Estimated by a model fitted to DFT

formula	space group	system	method	remark	result
rutile TiO2	P42/mnm	Ba_Ti-Ge_Ti complex	estimated HSE06	shallow levels aren't counted	location of ε(+1/0) above the valence band edge 0.38 eV
zinc-blende SiGe	F-43m	Ga on Si's site next to vanadium (V, which isn't a vacancy) on Ge's site, an ordered alloy	surrogate HSE06	shallow levels aren't counted	(0/2-) CTL above the VBM 0.95 eV
ferroelectric orthorhombic hafnium oxide	-	defect pair of hafnium-site yttrium and vanadium at an interstitial site	ML-estimated HSE	shallow levels aren't counted	transition level above valence band (+2/+1) 2.74 eV
Hf0.5Zr0.5O2 in hafnia's polar orthorhombic form, with Hf and Zr in alternate (001) planes	-	O substituting for Zr next to Sr at a Zr site	ML-predicted HSE06	shallow levels aren't counted	ε(+1/0) referenced to the valence band edge 1.06 eV
alpha-quartz GeO2	P3121	Y replacing a Ge atom beside S in place of one O atom	estimated HSE06	shallow levels aren't counted	transition level for +1/0 relative to the VBM 2.47 eV
hafnon, HfSiO4	-	complex of substitutional In on the Si site and substitutional Al on the Si site at nearest-neighbour separation	ML-estimated HSE06	shallow levels aren't counted	transition level above valence band (-1/-2) 1.32 eV
rutile SnO2	-	1NN complex of N on the O sublattice with N occupying one O site	estimated HSE06	shallow levels aren't counted	transition level above valence band (+2/0) 1.85 eV
rhombohedral perovskite LaAlO3	-	1NN complex of Zr at a site normally held by Al with one S atom in place of a host O atom	surrogate HSE06	shallow levels aren't counted	ε(+5/+3) above the valence band maximum 0.92 eV
wurtzite ZnO	-	1NN complex of S occupying one O site with Sn on the Zn sublattice	ML-HSE06	shallow levels aren't counted	ε(+1/0) − E_V 2.46 eV
α-quartz SiO2	-	nearest-neighbor pair of yttrium in place of one silicon atom and a carbon atom occupying an oxygen site	ML-predicted HSE06	shallow levels aren't counted	-1/-2 thermodynamic level (from VBM) 5.83 eV
zircon (ZrSiO4)	-	substitutional Cu on the Si sublattice beside Be substituting for Zr	ML-predicted HSE06	shallow levels aren't counted	transition level above valence band (-3/-4) 3.1 eV
silicon	-	Cl_i defect directly beside the Ag_Si substitutional defect	ML-estimated HSE06	shallow levels aren't counted	+1/0 ionization level above the VBM 0.38 eV
4H-SiC	-	S_C-Mn_i pair	surrogate HSE06	shallow levels aren't counted	+4/+3 ionization level above the VBM 0.03 eV
C-type Y2O3	-	Ti_Y substitution beside a silicon atom occupying an yttrium site	ML-predicted HSE06	shallow levels aren't counted	ε(-2/-3) referenced to the valence band edge 5.6 eV
BN	F-43m	Sb on B's site next to a vacancy of B	estimated HSE06	shallow levels aren't counted	ε(-2/-3) above the valence band maximum 5.56 eV
beta-Ga2O3	-	Hf on Ga's site next to interstitial Cu	surrogate HSE06	shallow levels aren't counted	transition level above valence band (+2/0) 3.59 eV
monoclinic ZrO2	-	Al in place of one Zr atom next to an extra, interstitial Zr atom	surrogate HSE06	shallow levels aren't counted	position of the +3/+2 level above the VBM 3.47 eV
wurtzite GaN	-	Hf_Ga-N_i complex	surrogate HSE06	shallow levels aren't counted	+2/+1 charge-state transition energy above the VBM 0.93 eV
zinc-blende InP	-	Hf at a site normally held by In and the In-on-P substitution on neighbouring sites	ML-estimated HSE06	shallow levels aren't counted	(+1/0) level measured from the valence band maximum 0.6 eV
zinc-blende ZnSe	F-43m	Sc_Zn-Co_i complex	surrogate HSE06	shallow levels aren't counted	transition level above valence band (+2/+1) 1.94 eV
cubic In2O3	-	Zn_In-V_In complex	estimated HSE06	shallow levels aren't counted	transition level above valence band (0/-1) 1.6 eV
cubic BAs	F-43m	Ag occupying one B site adjacent to I substituting for As	estimated HSE06	shallow levels aren't counted	transition level for +1/0 relative to the VBM 0.46 eV
zinc-blende CdTe	-	arsenic in place of one tellurium atom paired with iodine at a tellurium site	surrogate HSE06	shallow levels aren't counted	transition level above valence band (+2/0) 0 eV
θ-Al2O3	-	La on the Al site next to a vacant Al site	surrogate HSE06	shallow levels aren't counted	+2/+1 level relative to the VBM 0.54 eV